Estimates from a network trained on simulations

Compound & Symmetry & Functional & Elastic constant (C13) [GPa] \\
\hline
ZnSnPa4O12 & No. 115 & ML-r2SCAN meta-GGA & 102 \\
Ba4LaAl5Sn & No. 147 & ML-r2SCAN meta-GGA & 19 \\
Hf6H6SN8O4 & No. 15 & ML-r2SCAN+rVV10 & 68 \\
CoCr3(SB4)6 & No. 146 & ML-r2SCAN+U & 54 \\
TaCrN2 & R-3m & ML-r2SCAN meta-GGA & 157 \\
AgYIr & No. 18 & ML-r2SCAN meta-GGA & 91 \\
Fe2Rh5Ru & No. 139 & ML-r2SCAN meta-GGA & 197 \\
Zr3Nb2Si3 & No. 193 & ML-r2SCAN meta-GGA & 74 \\
CuRh2S6 & No. 162 & ML-r2SCAN+rVV10 & 53 \\
Y6Ir2Ru & No. 191 & ML-r2SCAN meta-GGA & 52 \\
DyY2 & No. 74 & ML-r2SCAN meta-GGA & 22 \\
SrY4Ag5 & No. 123 & ML-r2SCAN meta-GGA & 44 \\